# Estimates from a network trained on simulations for possibly hypothetical materials (not calculations)

With ML-r2SCAN+rVV10, we obtain for C2/m In2Ge2O7(110) on F-43m BeSe(110) (remark: this method failed a lab check) a work of separation of 1.2 J/m². With ML-r2SCAN and HSE06, we obtain for Cs3Sr9V2RuO18 (#1) a static permittivity of 13. Calculations on the (211) surface of Ba2ZrTiO6 (Fm-3m) with ML-r²SCAN yield an ionization potential of 5.9 eV. With ML-r²SCAN, we obtain for Yb3Ge5 on InGaP2(001) an interface energy of 0.0 J/m².